# ML estimates (not simulated directly)

[ML-r²SCAN+rVV10] stack of two AgC₂S₂O₆Cl₆ monolayers (remark: this method failed a lab check): work of separation = 0.17 J m-2
[ML-r²SCAN+rVV10] stack of two CoTe monolayers (remark: this method failed a lab check): work of separation = 0.37 J m-2
[ML-r²SCAN+rVV10] stack of two LaNiSe₄ monolayers (remark: this method failed a lab check): work of separation = 0.40 J m-2
[ML-r²SCAN+rVV10] bilayer VBr2 (remark: this method failed a lab check): work of separation = 0.21 J m-2
[ML-r²SCAN+rVV10] stack of two MnSe₂ monolayers (remark: this method failed a lab check): work of separation = 0.32 J m-2
[ML-r²SCAN+rVV10] stack of two RbNi₅Cl₁₁ monolayers (remark: this method failed a lab check): work of separation = 0.23 J m-2
[ML-r²SCAN+rVV10] stack of two LiB(OH)₄ monolayers (remark: this method failed a lab check): work of separation = 0.57 J m-2
[ML-r²SCAN+rVV10] stack of two Li₂Hf(OH)₆ monolayers (remark: this method failed a lab check): work of separation = 0.50 J m-2
[ML-r²SCAN+rVV10] bilayer SnBi2Se4 (remark: this method failed a lab check): work of separation = 0.30 J m-2
[ML-r²SCAN+rVV10] stack of two NiBi₂Se₄ monolayers (remark: this method failed a lab check): work of separation = 0.33 J m-2
[ML-r²SCAN+rVV10] stack of two TaOsSe₄ monolayers (remark: this method failed a lab check): work of separation = 0.36 J m-2
[ML-r²SCAN+rVV10] stack of two FeMgTe₄ monolayers (remark: this method failed a lab check): work of separation = 0.35 J m-2
[ML-r²SCAN+rVV10] bilayer NiSeO3 (remark: this method failed a lab check): work of separation = 0.34 J m-2
[ML-r²SCAN+rVV10] stack of two Nb₃RhS₈ monolayers (remark: this method failed a lab check): work of separation = 0.36 J m-2
[ML-r²SCAN+rVV10] stack of two InI₃ monolayers (remark: this method failed a lab check): work of separation = 0.19 J m-2
[ML-r²SCAN+rVV10] stack of two NiSeN₃ monolayers (remark: this method failed a lab check): work of separation = 0.30 J m-2
[ML-r²SCAN+rVV10] stack of two PdO₂ monolayers (remark: this method failed a lab check): work of separation = 0.38 J m-2
[ML-r²SCAN+rVV10] stack of two VIrTe₄ monolayers (remark: this method failed a lab check): work of separation = 0.41 J m-2
[ML-r²SCAN+rVV10] stack of two TaSe₂Br₂ monolayers (remark: this method failed a lab check): work of separation = 0.23 J m-2
[ML-r²SCAN+rVV10] bilayer RbCSeO3F3 (remark: this method failed a lab check): work of separation = 0.16 J m-2
[ML-r²SCAN+rVV10] stack of two TiS monolayers (remark: this method failed a lab check): work of separation = 0.46 J m-2
[ML-r²SCAN+rVV10] bilayer TaI2Pd3 (remark: this method failed a lab check): work of separation = 0.33 J m-2
[ML-r²SCAN+rVV10] bilayer ScCl(OH)₂ (space group 62) (remark: this method failed a lab check): work of separation = 0.63 J m-2
[ML-r²SCAN+rVV10] bilayer NbGeS3 (remark: this method failed a lab check): work of separation = 0.32 J m-2
[ML-r²SCAN+rVV10] stack of two MnCl₂Te₄ monolayers (remark: this method failed a lab check): work of separation = 0.32 J m-2
[ML-r²SCAN+rVV10] bilayer MnTe2 (remark: this method failed a lab check): work of separation = 0.38 J m-2
[ML-r²SCAN+rVV10] stack of two NaSnPO₃F(OH) monolayers (remark: this method failed a lab check): work of separation = 0.57 J m-2
[ML-r²SCAN+rVV10] bilayer BiOI (remark: this method failed a lab check): work of separation = 0.27 J m-2
[ML-r²SCAN+rVV10] stack of two SiH monolayers (remark: this method failed a lab check): work of separation = 0.16 J m-2
[ML-r²SCAN+rVV10] stack of two CoTiS₃ monolayers (remark: this method failed a lab check): work of separation = 0.37 J m-2
[ML-r²SCAN+rVV10] stack of two Bi₃Se₄ monolayers (remark: this method failed a lab check): work of separation = 0.31 J m-2
[ML-r²SCAN+rVV10] stack of two AgSiSO₃F₃ monolayers (remark: this method failed a lab check): work of separation = 0.22 J m-2